Learned estimates of DFT results for real and hypothetical materials (not calculations).

BeF2 (beryllium fluoride) (#136), (100) surface, from the bulk band edges
functional: ML-HSE06
VBM depth below vacuum: 11.6 eV

WSiSe4 (#29)
functional: ML-HSE06+D3
formation energy: -0.5 eV per atom

Zr18Al2In3Sb13 (Pm)
functional: ML-r2SCAN
Drude plasma frequency: 2.1 eV

I4/m Ti4O5(101) on Fm-3m SrS(100)
functional: ML-r2SCAN+rVV10
remark: this method failed a lab check
W_sep: 1.2 J m⁻²

lanthanum tungsten nitride (LaWN2) (#62)
functional: ML-r2SCAN
intrinsic resistivity at 300 K: 67 micro-ohm cm

cesium nickel hydride (Cs3NiH5) (#140)
functional: ML-r2SCAN
shear elastic modulus: 8 GPa

intermetallic TaRh6Pd (#38), (120) surface
functional: ML-r2SCAN
specific surface energy: 2.4 J m⁻²

SrGa2O4 (Pna21), (010) surface
functional: ML-r2SCAN
specific surface energy: 1.2 J m⁻²

Be (0001)/Cu2O (111) interface
functional: ML-r2SCAN+rVV10
remark: this method failed a lab check
W_sep: 2.3 J m⁻²

hafnium zirconium chromium antimonide (HfZrCrSb) (#187)
functional: ML-r2SCAN+rVV10
formation energy: -0.3 eV per atom

amorphous Hf0.8Zr0.2O2 on monolayer MoS2
functional: ML-r2SCAN with hybrid band edges
remark: a learned potential made the glass; this method failed a lab check
CBO (Hf0.8Zr0.2O2 relative to MoS2): 2.2 eV

amorphous SiO2/HfO2 with an oxide layer of 50% Lu and 50% Nb
functional: ML-r2SCAN
remark: a learned potential made the glass; this method failed a lab check; the HfO2 is largely crystalline
threshold-voltage change (ΔV_TH): -0.07 V

TcBe3 (P4/mmm), (101) surface
functional: ML-r2SCAN
workfunction: 4.8 eV

monolayer BiOBr/Sb (0001)
functional: ML-r2SCAN+rVV10
rigid work of separation: 0.2 J m⁻²

stack with a mixed oxide of magnesium (50%) and radium (50%) between amorphous SiO2 and amorphous HfO2
functional: ML-r2SCAN
remark: a learned potential made the glass; this method failed a lab check; the HfO2 is largely crystalline
threshold-voltage change (ΔV_TH): -0.80 V

K4RaAg6Ge3Se8S4 (P-1), (001) surface, from the bulk band edges
functional: ML-HSE06
VBM depth below vacuum: 4.9 eV